# Values estimated by a neural network for possibly hypothetical materials

According to ML-r2SCAN meta-GGA, a LiCu(110) slab (space group Fd-3m) has a surface energy of 0.91 J/m². According to ML-r2SCAN+U and HSE06, Fe2SiO4 (space group Pnma) has an electronic permittivity of 3.42. According to ML-r2SCAN meta-GGA, Y5CuIn4 (space group P4/mmm) has a bulk modulus of 63 GPa. According to ML-r2SCAN+rVV10, Cu3CdSbSe5 (space group P21) has an estimated band gap of 0.00 eV.